Surrogate-model predictions

Calculations on O on Si's site next to Y on Si's site in alpha-quartz SiO2 (P3221) with ML-predicted HSE06 (remark: shallow levels aren't counted) yield a E(0/-1) − E_VBM of 2.91 eV.
With surrogate HSE06, we obtain for the 1NN complex of Na on the Al sublattice with the Na-on-Al substitution in θ-Al2O3 (C2/m) a binding energy in the neutral charge state of 1.76 eV.